Subject: Ba2EuTa0.25Nb0.75Ce0.018O6.036 ML-estimated static dielectric constant
Hi, the value is 45.0.